In1 K1 Te2 (space group R3m) was studied in ML-r2SCAN, where its average linear thermal expansion coefficient at room temperature equals 20.7 10⁻⁶/K. Ni3Mo2O9 (space group P21/m) was studied in ML-r2SCAN, where its electronic contribution to the dielectric constant equals 4.21. the GaSb/InGaP (62.5% In) heterojunction on In₀.₁₈₇₅Al₀.₈₁₂₅As₀.₈₁₂₅Sb₀.₁₈₇₅(001) was studied in ML-HSE06+SOC (remark: this method failed a lab check), where its conduction band offset of In₀.₆₂₅Ga₀.₃₇₅P with respect to GaSb equals -0.38 eV. Ni4 Rh5 (space group I4/mmm) was studied in ML-r2SCAN, where its electrical resistivity at 300 K equals 10.5 μΩ·cm. Within ML-HSE06, H in an interstitial position in Ba3 Mg1 Nb2 O9 (space group P3̄m1) (remark: further charges may be stable) is found to have an ε(1+/0) − Ev of 3.93 eV. Within ML-r2SCAN, Pt1 Rb6 Sn1 (space group Imm2) is found to have a formation energy of -0.11 eV per atom. Within ML-r2SCAN, N solute in Rh at 600 K is found to have an intergranular segregation free energy of -0.90 eV. Within ML-r²SCAN with HSE06's shift, non-crystalline Ge₂₇As₉Te₂₃Se₄₁ (remark: a learned potential made the glass; this method failed a lab check) is found to have a predicted Tauc gap of 1.04 eV. Within an ML model of a learned potential, non-crystalline (Y₂O₃)₀.₄₇₄(SiO₂)₀.₄₉₆(Sc₂O₃)₀.₀₃ is found to have a mass density (ρ) of 4.33 g cm⁻³. Within ML-r²SCAN+rVV10 with HSE06 band edges, the Cmc2₁ Ge₂ON₂(100)/F4̄3m GaAs(110) heterojunction is found to have a valence band offset of Ge₂ON₂ with respect to GaAs of -2.30 eV. Within ML-r²SCAN+rVV10 with HSE06 band edges, C2/c Ta2O5(100) on R-3 MgPSe3(0001) is found to have a valence band offset of Ta₂O₅ with respect to MgPSe₃ of -2.02 eV. Within ML-r2SCAN, a (101̄)-oriented In1 Li1 O8 Se2 surface (space group C2/m) is found to have a surface energy γ of 0.40 J/m^2. Within ML-r2SCAN, O4 Pt1 Rb3 (space group I4/mmm) is found to have a valence-band hole effective mass of 9.1 mₑ. Within ML-r²SCAN+U, CrMo31O48 (space group R3) is found to have a G-modulus of 63 GPa. C2 Ge1 Nb4 Sn2 (space group P6̄m2) was studied in ML-r2SCAN, where its predicted energy band gap equals 0.00 eV. Ge4 Hf1 La12 S28 (space group P1) was studied in ML-r2SCAN, where its G-modulus equals 29.7 GPa.